Approximate values from a learned model for known or invented materials:

ML-HSE06 run on Li2MgCdF6 in R3 finished: estimated bandgap energy = 7.2 eV
ML-HSE06 run on orthorhombic Ba6Al2Te3O18 in Immm, no. 71 finished: estimated bandgap energy = 3.4 eV
ML-HSE06 run on tetragonal Eu3S2F4 in P4/mbm, no. 127 finished: estimated bandgap energy = 0.0 eV
ML-HSE06 run on Ca2NiSe in P21/m finished: estimated bandgap energy = 0.3 eV
ML-HSE06 run on triclinic Li6Cu3F8 in P-1, no. 2 finished: estimated bandgap energy = 0.1 eV
ML-PBE0 run on monoclinic BaCa2Cr6O12 in Pm, no. 6 finished: estimated bandgap energy = 4.4 eV
ML-HSE06 run on trigonal Rb2BaSrSi2H2O8 in P31, no. 144 finished: estimated bandgap energy = 6.0 eV
ML-HSE06 run on triclinic Li7Ni5V6O24 in P-1, no. 2 finished: estimated bandgap energy = 0.9 eV